PbO2 (C2/m), neutral Pb vacancy, Pb-rich
functional: ML-r²SCAN+rVV10
formation energy: 7.0 eV

Zn in the Pd matrix (T = 700 K)
functional: ML-DFT-r2SCAN
ΔG_seg at grain boundaries: -0.1 eV

amorphous Y40Te39Se21
functional: ML-r²SCAN+rVV10
remark: a learned potential made the glass
energy of formation: -1.3 eV/atom

silver scandium indium sulfide AgScIn2S4 (I-4), neutral vacant silver site (Va_{Ag}), Ag-rich
functional: ML-DFT-r2SCAN
formation energy: 0.7 eV

interface of MgSe0.625S0.375 with In0.4375Al0.5625As0.75P0.25, strained to InP (110)
functional: ML-HSE06 with spin–orbit coupling
remark: this method failed a lab check
conduction band lineup (second layer measured from the first layer): -0.3 eV

Si2N2O(110) (Cmc21)/P2O5(100) (Pnma) heterojunction
functional: ML-r²SCAN+rVV10 with HSE06 band edges
valence band lineup (film measured from the substrate): 3.9 eV

GaAs0.0625Sb0.9375/In0.625Al0.375As0.6875Sb0.3125 on GaSb(001)
functional: ML-HSE06 with spin–orbit coupling
remark: this method failed a lab check
conduction band lineup (second layer measured from the first layer): -0.2 eV

nickel actinium titanium fluoride NiAcTiF6 (P42nm), at 300 K
functional: ML-DFT-r2SCAN
lattice thermal conductivity κl in the absence of isotopic disorder: 2.5 W/mK

tin (Im-3m), dilute Mn solute
functional: ML-DFT-r2SCAN
heat of solution with respect to the pure elemental solute: 0.4 eV

amorphous 21.9B2O3·42.4SiO2·25.2TiO2·10.6Ta2O5
functional: ML-DFT-r2SCAN
remark: a learned potential made the glass
total dielectric constant (electronic + ionic): 7.2

yttrium copper telluride Y7Cu5Te10 (P-1)
functional: ML-r²SCAN+rVV10
formation energy per atom: -1.1 eV/atom

indium gallium antimonide InGaSb2 (P-4m2), phosphorus interstitial (P_{i})
functional: an ML model of the study of a defect (r²SCAN+rVV10, against HSE06's band edges)
remark: further charges may be stable
formation energy of the defect with the Fermi level at mid-gap, under growth conditions that favour it: 2.5 eV

tantalum nickel germanide Ta2NiGe (P21/m), neutral vacant germanium site (Va_{Ge}), Ge-rich
functional: ML-DFT-r2SCAN
formation energy: 3.5 eV

Ru/O-terminated diamond(111)
functional: ML-r²SCAN with HSE06 band edges
remark: this method failed a lab check
barrier height ΦBn: 3.7 eV

A15 tungsten, dilute Y solute
functional: ML-DFT-r2SCAN
heat of solution with respect to the pure elemental solute: 2.9 eV

W3Ta2OsAl2Ca2Sr2Ba8O30 (Immm)
functional: ML-r²SCAN+U
optical dielectric constant: 5.5

MgGdPt2 intermetallic (P4/mmm)
functional: ML-DFT-r2SCAN
rigidity modulus: 41 GPa

amorphous 67.5Al2O3·7.9B2O3·14TiO2·10.5SiO2
functional: ML-DFT-r2SCAN
remark: a learned potential made the glass
total dielectric constant (electronic + ionic): 9

nickel dioxide (C2/m)
functional: ML-r²SCAN+U and HSE06
static εr: 12

IrAsTe (P21/c)
functional: ML-DFT-r2SCAN
optical dielectric constant: 17

tin(II) sulfide (Pnma), tin-site nickel (Ni_{Sn})
functional: ML-DD-RSH-CAM
remark: further charges may be stable
(0/-) acceptor level above the valence band: 0.7 eV

Nd2Re3Si5 (P4/mnc), neutral Re vacancy, Re-rich
functional: ML-DFT-r2SCAN
formation energy: 2.2 eV

HfAl3 on BeTe(001)
functional: ML-r²SCAN with HSE06 band edges
remark: this method failed a lab check
barrier height ΦBn: 1.6 eV

La3TaRu4 intermetallic (P4/mmm)
functional: ML-DFT-r2SCAN
intraband plasma frequency: 4.3 eV

Sr5Mg2In (Pbam)
functional: ML-DFT-r2SCAN
rigidity modulus: 10 GPa

amorphous 56SiO2·44BaO
functional: ML-r²SCAN+rVV10
remark: a learned potential made the glass
E: 53 GPa

K3Au5Pb intermetallic (Imma)
functional: ML-DFT-r2SCAN
intraband plasma frequency: 2.5 eV

Mg2AsN3 (Cmc21), interstitial Pd
functional: an ML model of the study of a defect (r²SCAN, against HSE06's band edges)
remark: further charges may be stable
formation energy of the defect with the Fermi level at mid-gap, under growth conditions that favour it: 5.3 eV

PaSe3 (P21/m), (100) surface, from the bulk band edges
functional: ML-r²SCAN+rVV10
ionization potential: 5.4 eV

hafnium titanium carbide HfTi5C3 (C2/m)
functional: ML-DFT-r2SCAN
estimated Eg: 0.0 eV

film of ScMo on a-HfO2, with 4.5 interfacial O atoms per nm²
functional: ML-DFT-r2SCAN
remark: a learned potential made the glass; this method failed a lab check
effective workfunction Φ_eff: 3.4 eV

(11-1)-oriented Li2H6C7N20 surface (C2/m), from the bulk band edges
functional: ML-DFT-HSE06
ionization potential: 7.1 eV